Estimates from a network trained on simulations (not calculations):

Task: estimate the ML-r2SCAN+D3 result for amorphous Ge17Si83 (remark: a learned potential made the glass).
Answer: estimated band gap excluding tail states 1.73 eV